Approximate values from a learned model for possibly hypothetical materials (not simulated directly)

With ML-DFT-r2SCAN, we obtain for ErSbPt2 (No. 225) an imaginary dielectric function ε_2 (interband only) at 1.25 eV of 28.7.
Calculations on Al2Sn2Bi3 (No. 65) with ML-r²SCAN+rVV10 yield a ρλ product along the best axis of 8.8 ×10⁻¹⁶ Ω m².
With ML-r²SCAN+rVV10, we obtain for La4Sb2PS (No. 10) a width of the hyperbolic frequency range of 0.000 eV.
Calculations on Y10In2Fe4Pb5O36 (No. 123) with ML-DFT-r2SCAN yield a density of 6.78 g cm⁻³.
Calculations on a film of cubic NaCl (100) on tetragonal BaSe3 (100) with ML-r²SCAN+rVV10 yield a shortest distance across the interface of 2.97 Å.
Calculations on Mg3Au2In9 (No. 71) with ML-DFT-r2SCAN yield an optical reflectivity R at 450 nm of 80.1 %.
With ML-r²SCAN + SOC, we obtain for Y2S2O9 (No. 5) a conduction-band spin splitting of 0.4 meV.
With ML-r²SCAN+U, we obtain for Sr2InWO6 (No. 14) a DOS effective mass m*_DOS (holes) of 5.6 mₑ.
With ML-r²SCAN+rVV10, we obtain for TaNbTe2H2I2 (R3m) a predicted SOC-corrected band gap of 0.56 eV.
Calculations on YNiGe (No. 59) with ML-DFT-r2SCAN yield an electronic density of states at the Fermi level N(E_F) of 0.414 per eV per atom.
Calculations on Sr2Cu3O4I2 (I4/mmm) with ML-DFT-r2SCAN yield a specific heat at constant volume at 298 K of 0.352 J/g·K.
With ML-DFT-r2SCAN, we obtain for Ca5Pd2Au (No. 140) an imaginary part of the dielectric function at 633 nm of 10.9.
With ML-DFT-r2SCAN, we obtain for ZrAlIn6Ag5Pd (No. 65) an imaginary dielectric function ε_2 (interband only) at 0.5 eV of 91.
With ML-r²SCAN+U shifted to the HSE06 gap, we obtain for Mg14CdCaO16 (No. 47) a predicted onset energy in excess of the band gap E_g of 1.036 eV.
Calculations on a film of orthorhombic Ba2ZnBi2 (010) on tetragonal Pb2ZrTiO6 (110) [perovskite (100)] with ML-r²SCAN+rVV10 yield a shortest distance across the interface of 2.77 Å.
Calculations on Sc2Pt3Al (No. 164) with ML-DFT-r2SCAN yield an imaginary dielectric function ε_2 (interband only) at 2 eV of 5.66.
Calculations on Sr10Ag3Au3 (No. 193) with ML-DFT-r2SCAN yield an average interband ε₂ between 800 and 2500 nm of 36.4.
With ML-DFT-r2SCAN, we obtain for Ba4Be2In3WN9 (P-1) a predicted minimum direct band gap of 2.02 eV.
Calculations on Fe7Sb3O24 (No. 1) with ML-r²SCAN+U yield a predicted dE_g/d ln V of 0.24 eV.
Calculations on Ba3MgB2Pd15 (No. 139) with ML-DFT-r2SCAN yield an unscreened free-carrier plasma energy ħω_p of 2.97 eV.
With ML-r²SCAN+rVV10, we obtain for BaCaAg2As2 (P-3m1) a K of 54 GPa.
With ML-DFT-r2SCAN, we obtain for Sr2Al2Ga2Sb2Pt7 (R-3m) an imaginary dielectric function ε_2 (interband only) at 5 eV of 6.16.
Calculations on the (001) surface of MgBi2B4O10 (P-1) with ML-DFT-r2SCAN yield a predicted band gap energy at the crystal face of 3.78 eV.
With ML-DFT-r2SCAN, we obtain for Y2Hf2Zr6SnPt6 (No. 164) a reflectance R(λ_dip) of 41.8 %.
With ML-r²SCAN+rVV10 with HSE06 band edges, we obtain for tin on the bismuth site (Sn_Bi) in bismuth selenide (No. 166) (growth conditions giving the lowest defect formation energy) (remark: further charges may be stable) a formation energy at the VBM for charge state +1 of -0.17 eV.
Calculations on Cs2VICl5 (I4mm) with ML-r²SCAN+rVV10 yield a DOS effective mass m*_DOS (holes) of 3.21 mₑ.
With ML-HSE06 + SOC, we obtain for AlAs/Zn0.125Cd0.25Mg0.625S on GaAs(110) a predicted E_g(AlAs) of 1.99 eV.
Calculations on BaFeWGa2 (P4/mmm) with ML-DFT-r2SCAN yield a Poisson ratio of 0.254.
With ML-DFT-r2SCAN, we obtain for SiSn8SbS (No. 140) an unscreened free-carrier plasma energy ħω_p of 4.19 eV.
With ML-DFT-r2SCAN, we obtain for Ti3Cu4Sn2 (P-62m) an imaginary dielectric function ε_2 (interband only) at 2 eV of 20.9.
With ML-DFT-r2SCAN, we obtain for Y6SbO12 (No. 148) a cell volume per atom of 13.4 A^3/atom.
Calculations on the (3-1-21) surface of GeCCl6 (R-3) (from the bulk band edges) with ML-DFT-HSE06 yield an EA of 3.92 eV.